ML-HSE06 predicts that AgLaTiO4 (P4/nmm) has an estimated band-gap energy of 3.0 eV.